TiHTeCl (space group No. 160) by ML-r2SCAN+rVV10 => formation energy -1.0 eV per atom
amorphous B58Y30Ni12 oxide by ML-r2SCAN+rVV10 (remark: a learned potential made the glass) => Young's modulus 78 GPa
interface of indium phosphide with aluminum arsenide, (001) orientation, at the in-plane lattice constant of InP by ML-HSE06+SOC (remark: this method failed a lab check) => hole barrier from the first layer into the second -0.1 eV
AgCuGa2O4 (space group No. 187), F_O defect, under the most favorable growth conditions for the defect by ML-r2SCAN with HSE06 band edges (remark: further charges may be stable) => formation energy with Fermi level in mid gap 1.2 eV
amorphous Ti42Se43Te15 by ML-r2SCAN+rVV10 (remark: a learned potential made the glass) => density 4.8 g/cm³
LiCoSiRh4Au (space group No. 225) by ML-DFT-r2SCAN => shear modulus 79 GPa
Ba5Nb2O10 (space group Pna21), (120) surface by ML-r2SCAN+U => surface energy 0.8 J/m²
TaRh3 on 4H-SiC(000-1) by ML-DFT-r2SCAN => interface energy 1.0 J/m²
Al11O15N (space group No. 1), Mg_Al defect by ML-DFT-HSE06 (remark: further charges may be stable) => transition level above valence band (0/-1) 1.2 eV
Th3Ti2MnAl14 (space group No. 59) by ML-DFT-r2SCAN => plasma frequency 2.4 eV
amorphous As57Al37Ti6 oxynitride with 5% N by ML-DFT-HSE06 (remark: a learned potential made the glass) => predicted gap with tail states 4.2 eV
C2/m NbTe2(20-1) on Pm-3m CsCl(110) by ML-r2SCAN+rVV10 (remark: this method failed a lab check) => work of separation 0.2 J/m²
orthorhombic thallium fluoride (100) with a rock-salt lutetium nitride (100) overlayer by ML-r2SCAN+rVV10 (remark: this method failed a lab check) => work of separation 0.5 J/m²
Hf2TiN2 (space group No. 62) by ML-DFT-r2SCAN => plasma frequency 3.0 eV
Ba4Be4Si19 (space group I-43m), (411) surface by ML-DFT-r2SCAN => surface energy 1.1 J/m²
AgBiP2S6 (space group No. 2), Sr_S defect, under the most favorable growth conditions for the defect by ML-r2SCAN+rVV10 with HSE06 band edges (remark: further charges may be stable) => formation energy with Fermi level in mid gap 2.6 eV